These calculated values have been blurred a little, so none is exact

* HfZrO4 (Pc), Si on Hf's site next to interstitial O, an ordered alloy: approximate HSE06 (remark: some electrons of Si_Hf–O_i(-4) may be the host's own; Si_Hf–O_i(-4) may not be converged; some electrons of Si_Hf(-2) may be the host's own) binding energy Eb (positive means attraction) for (Si(Hf)-Oᵢ)⁴⁻ from Si(Hf)²⁻ + Oᵢ²⁻ 0.31 eV
* alpha-Al2O3 (R-3c), C on Al's site next to Y on Al's site: approximate HSE06 binding energy Eb (positive means attraction) for neutral pair from neutral constituents 0.33 eV
* rock-salt MgO, complex of a Na substitutional on Mg and a Mg vacancy defect: approximate HSE06 binding energy Eb (positive means attraction) for (Na(Mg)-Vac(Mg))²⁻ from Na(Mg)⁻ + Vac(Mg)⁻ -0.62 eV
* bixbyite In₂O₃ (No. 206), complex of an Al substitutional on In and a Zn substitutional on In: approximate HSE06 binding energy Eb (positive means attraction) for (Al(In)-Zn(In))⁻ from Al(In)⁰ + Zn(In)⁻ 0.22 eV
* 4H-SiC, complex of a Sc substitutional on Si and an O interstitial: approximate HSE06 binding energy Eb (positive means attraction) for (Sc(Si)-Oᵢ)⁺ from Sc(Si)⁰ + Oᵢ⁺ 1.32 eV
* Si-I, complex of Sn at a substitutional site and Te at a substitutional site: approximate HSE06 binding energy Eb (positive means attraction) for (Sn(Si)-Te(Si))⁺ from Sn(Si)⁰ + Te(Si)⁺ 0.68 eV
* baddeleyite-type HfO₂, complex of a Sc substitutional on Hf and a Si substitutional on Hf: approximate HSE06 binding energy Eb (positive means attraction) for neutral pair from neutral constituents 0.87 eV
* baddeleyite (ZrO₂), complex of a C substitutional on O and a N substitutional on O: approximate HSE06 (remark: C_O(+6) may not be converged; a level of C_O–N_O may be missing) binding energy Eb (positive means attraction) for (C(O)-N(O))⁵⁺ from C(O)⁶⁺ + N(O)⁻ 2.99 eV
* Ge-I, complex of B at a substitutional site and Bi at a substitutional site: approximate HSE06 binding energy Eb (positive means attraction) for neutral pair from neutral constituents 1.5 eV
* wurtzite GaN (No. 186), complex of a Mg substitutional on Ga and a Be interstitial: approximate HSE06 binding energy Eb (positive means attraction) for Fermi energy at the valence band edge 1.45 eV
* C (Fd-3m), Be on C's site next to Mg on C's site: approximate HSE06 binding energy Eb (positive means attraction) for Fermi energy at the conduction band edge -0.94 eV
* zinc-blende InP (F-43m), O on P's site next to a vacancy of In: approximate HSE06 (remark: O_P–v_In can rearrange into a lower defect; v_In(0) can rearrange into a lower defect; the host may rearrange around v_In(0); v_In can rearrange into a lower defect) binding energy Eb (positive means attraction) for neutral pair from neutral constituents 2.21 eV
* zinc-blende SiGe (No. 216), complex of an As substitutional on Si and a B substitutional on Si, an ordered alloy: approximate HSE06 (remark: As_Si–B_Si(0) can rearrange into a lower defect; B_Si(-1) can rearrange into a lower defect) binding energy Eb (positive means attraction) for neutral pair from neutral constituents 1.83 eV
* α-quartz SiO2 (P3221), Zr on Si's site next to a vacancy of O: approximate HSE06 binding energy Eb (positive means attraction) for (Zr(Si)-Vac(O))⁻ from Zr(Si)⁻ + Vac(O)⁰ 1.01 eV
* hexagonal La2O3 (P-3m1), Al on La's site next to Zr on La's site: approximate HSE06 (remark: the host may rearrange around Al_La–Zr_La(+2)) binding energy Eb (positive means attraction) for (Al(La)-Zr(La))²⁺ from Al(La)⁺ + Zr(La)⁺ 0.07 eV
* h-BN (No. 194), complex of a B vacancy defect and a N vacancy defect: approximate HSE06 (remark: the host may rearrange around v_B–v_N(+1); v_B can rearrange into a lower defect) binding energy Eb (positive means attraction) for (Vac(B)-Vac(N))⁺ from Vac(B)⁰ + Vac(N)⁺ 3.73 eV
* zinc-blende AlAs (No. 216), complex of a C substitutional on As and an Al vacancy defect: approximate HSE06 (remark: C_As–v_Al(0) can rearrange into a lower defect; C_As–v_Al can rearrange into a lower defect; v_Al can rearrange into a lower defect) binding energy Eb (positive means attraction) for neutral pair from neutral constituents 0.42 eV
* cubic BAs (No. 216), complex of a Si substitutional on As and a B vacancy defect: approximate HSE06 binding energy Eb (positive means attraction) for neutral pair from neutral constituents 0.93 eV
* wurtzite AlN (No. 186), complex of a Li substitutional on Al and a Li substitutional on Al: approximate HSE06 (remark: Li_Al–Li_Al can rearrange into a lower defect) binding energy Eb (positive means attraction) for (Li(Al)-Li(Al))³⁻ from Li(Al)²⁻ + Li(Al)⁻ -0.61 eV
* monoclinic Ga₂O₃, complex of a N substitutional on O and a Zn substitutional on Ga: approximate HSE06 (remark: N_O–Zn_Ga(+1) is lower with its parts further apart; N_O–Zn_Ga(+1) has rearranged away from the named sites; the host may rearrange around N_O–Zn_Ga(+1)) binding energy Eb (positive means attraction) for (N(O)-Zn(Ga))⁺ from N(O)²⁺ + Zn(Ga)⁻ 1.31 eV
* InGaZnO4 (P2/m), Li on Zn's site next to a vacancy of Ga, an ordered alloy: approximate HSE06 (remark: the host may rearrange around Li_Zn–v_Ga(+1); Li_Zn–v_Ga can rearrange into a lower defect; the host may rearrange around v_Ga(0); v_Ga can rearrange into a lower defect) binding energy Eb (positive means attraction) for (Li(Zn)-Vac(Ga))⁺ from Li(Zn)⁺ + Vac(Ga)⁰ 1.96 eV
* Si2N2O (Cmc21), P on Si's site next to interstitial H: approximate HSE06 binding energy Eb (positive means attraction) for neutral pair from neutral constituents 3.42 eV
* hexagonal GeO₂, complex of a N substitutional on O and a N substitutional on O: approximate HSE06 binding energy Eb (positive means attraction) for neutral pair from neutral constituents 1.44 eV
* sphalerite-type CdTe, complex of an As substitutional on Te and a Te vacancy defect: approximate HSE06 binding energy Eb (positive means attraction) for (As(Te)-Vac(Te))⁺ from As(Te)⁻ + Vac(Te)²⁺ 0.67 eV
* 2H-WSe₂, complex of a N substitutional on Se and a Se vacancy defect: approximate HSE06 (remark: N_Se–v_Se(-2) has its parts in two layers) binding energy Eb (positive means attraction) for Fermi energy at the conduction band edge -0.15 eV
* cubic Y₂O₃ (No. 206), complex of a Ge substitutional on Y and a Si substitutional on Y: approximate HSE06 binding energy Eb (positive means attraction) for (Ge(Y)-Si(Y))⁰ from Ge(Y)⁻ + Si(Y)⁺ 1.57 eV
* rhombohedral LaAlO₃, complex of a Mg substitutional on Al and a Si substitutional on Al: approximate HSE06 binding energy Eb (positive means attraction) for neutral pair from neutral constituents 6 eV
* tetragonal SrTiO3 (I4/mcm), Sc on Ti's site next to interstitial H: approximate HSE06 (remark: sensitive to the host's soft mode; the perfect host can distort, which the reference lacks) binding energy Eb (positive means attraction) for (Sc(Ti)-Hᵢ)⁰ from Sc(Ti)⁻ + Hᵢ⁺ 0.31 eV
* zinc-blende GaAs (F-43m), N on As's site next to N on As's site: approximate HSE06 binding energy Eb (positive means attraction) for Fermi energy at the valence band edge -0.16 eV
* CuAu-I ordered InGaAs₂, complex of a Sn substitutional on In and a Te substitutional on As, an ordered alloy: approximate HSE06 binding energy Eb (positive means attraction) for Fermi energy at the conduction band edge -0.36 eV